orthorhombic Nb<sub>5</sub>Cd<sub>2</sub>As<sub>3</sub>O<sub>19</sub> (space group Cmce) | ML-r²SCAN | V/N: 13 Å³/atom
Mn3Ru2 (space group P-3m1) | ML-r²SCAN+rVV10 | Fermi-level spin polarization: 7 %
tetragonal CaRh<sub>2</sub>B<sub>2</sub> (space group I422) | ML-r²SCAN | ε<sub>2</sub> at 633 nm: 14
non-crystalline Ta<sub>2</sub>O<sub>5</sub>-Nb<sub>2</sub>O<sub>5</sub>-BaO (27.4 mol% Nb<sub>2</sub>O<sub>5</sub> and 23 mol% BaO, balance Ta<sub>2</sub>O<sub>5</sub>) | ML-r²SCAN+rVV10 (remark: a learned potential made the glass) | bond length averaged over all bonds: 2.12 Å
Ni2Si2Al (space group Imma) | ML-r²SCAN | ρ<sub>0</sub> × λ: 15 ×10⁻¹⁶ Ω m²
hexagonal Ni<sub>3</sub>Pt (space group P6<sub>3</sub>/mmc) | ML-r²SCAN | θ<sub>D</sub> (from mean phonon frequency): 337 K
rhombohedral double perovskite Ba<sub>2</sub>BiSbO<sub>6</sub>, Hf dopant on an O site (Hf<sub>O</sub>) | ML-HSE (remark: further charges may be stable) | (0/-) CTL below the CBM: 0.7 eV
rhombohedral HoTl<sub>2</sub>Te<sub>8</sub>Mo<sub>6</sub>S (space group R-3) | ML-r²SCAN | width of the hyperbolic region: 0.00 eV